tetragonal NdOs₂Si₂ [I4/mmm, No. 139] was studied in ML-r2SCAN, where its E<sub>form</sub> equals -0.76 eV/atom. Zn0.4375Cd0.5625Se/In0.5Ga0.5P on GaAs(001) was studied in ML-HSE06 with spin–orbit coupling (remark: this method failed a lab check), where its valence band discontinuity ΔE<sub>v</sub> (positive if higher in the first layer) equals -0.22 eV. Within ML-r2SCAN, amorphous As82Sc18 oxynitride with 12% N (remark: a learned potential made the glass) is found to have an E<sub>form</sub> of -1.95 eV/atom. Within ML-r2SCAN, amorphous Ga52Sc36Sr12 oxide (remark: a learned potential made the glass) is found to have an estimated energy gap including band tails of 3.66 eV. Nb<sub>2</sub>Ca<sub>4</sub>O<sub>9</sub> [No. 2] was studied in ML-DD-r2SCANH with spin-orbit coupling, where its estimated band-gap energy equals 5.84 eV. Within ML-HSE06 with spin–orbit coupling, Al0.25Ga0.75As0.875P0.125/In0.25Al0.75As0.125P0.875 on Zn0.625Cd0.375Se(001) (remark: this method failed a lab check) is found to have a valence band discontinuity ΔE<sub>v</sub> (positive if higher in the first layer) of 0.56 eV. Within ML-r2SCAN, YRh5 on AlGaAs2(001) is found to have an interfacial energy γ of -0.72 J/m². The cobalt–ruthenium anti-site defect pair in Ru<sub>2</sub>CoTa<sub>3</sub> [No. 123] (charge: 0) was studied in ML-r2SCAN, where its energy cost of swapping two nearby atoms equals -0.07 eV. Within ML-r2SCAN+rVV10, Ta<sub>25</sub>In<sub>27</sub>O [No. 1] is found to have an E<sub>form</sub> of -0.09 eV/atom. Within ML-r2SCAN, Al<sub>6</sub>ZnY [No. 123] is found to have an E<sub>form</sub> of -0.17 eV/atom. BaCu<sub>2</sub>O<sub>2</sub> (001)/Ge (110), fit 2 was studied in ML-r2SCAN+rVV10 with HSE06 band edges, where its valence band discontinuity ΔE<sub>v</sub> (positive if higher in the film) equals -1.22 eV. Within ML-r2SCAN+rVV10, BiNa<sub>2</sub>KO<sub>4</sub> [No. 12] is found to have a hole effective mass of 5.7 m_e.